Approximate values from a learned model for known or invented materials (not simulated directly).

With ML-r2SCAN, we obtain for Cs₂Ni₉Pt₄Rh₂Te₃₀ [P3̄m1] an incompressibility of 36.2 GPa. Calculations on manganese dissolved at low concentration in body-centered cubic tantalum with ML-r2SCAN yield an E_sol relative to the pure solute element of 0.27 eV.